Estimates, from a fitted model

Each compound, then its ML-estimated band gap [eV]
BaK<sub>2</sub>SnSe<sub>4</sub> is 2.5
CsZn2Se3 is 2.6
BaHfAs2O6 is 4.0
EuIn<sub>0.6</sub>Ga<sub>1.4</sub>As<sub>2</sub> is 0.41
Ag<sub>1.96</sub>Tl<sub>0.04</sub>S is 1.2
LiGa(SnS<sub>3</sub>)<sub>2</sub> is 2.7
CsYbS<sub>1.6</sub>Se<sub>0.4</sub> [R-3m] is 2.5
In<sub>2</sub>FeS<sub>3.3</sub>Se<sub>0.7</sub> is 1.3
Na<sub>3</sub>LaAl<sub>2</sub>As<sub>2</sub>P<sub>2</sub> is 1.5
BaIn<sub>4</sub>Se<sub>7</sub> is 2.1
Pr0.04La0.96OF [R-3m] is 5.8
BaIO3N is 3.5
PbCl3.8Br0.2 is 2.6
CdCu<sub>2</sub>SnSe<sub>3.96</sub>Te<sub>0.04</sub> is 0.9
BiTe3P is 0.36
LaO<sub>8</sub>V<sub>2</sub>Y is 3.4
Mn<sub>3</sub>In<sub>4</sub>Hg<sub>2</sub>Ge<sub>3</sub>Te<sub>17</sub> is 0.9
La<sub>3</sub>Se<sub>0.7</sub>S<sub>1.3</sub>NO<sub>11</sub> is 4.5
SeC<sub>4</sub>N<sub>4</sub> is 4.0
LiIn(BrO<sub>3</sub>)<sub>4</sub> is 4.9
Bi<sub>3</sub>Se<sub>0.8</sub>Te<sub>3.2</sub> is 0.22
Ni<sub>0.7</sub>Fe<sub>0.3</sub>O is 2.9
BaIn3LiO6 [Pnma] is 3.3
Gd<sub>3</sub>SCl<sub>3</sub>O<sub>6</sub> is 5.5
CuCrSTe is 0.54
As<sub>1.67</sub>In<sub>0.33</sub>Se<sub>3</sub> is 1.4
KZn0.24Mo1.76O6 is 3.3
RbBiS3O8 is 3.5
ZnIn2Se2.86Te1.14 is 1.7
BaLu<sub>1.95</sub>Ga<sub>0.05</sub>S<sub>4</sub> is 2.8
Cs<sub>3</sub>TbV<sub>2</sub>O<sub>8</sub> is 3.5
TlCdAsSe3 is 1.7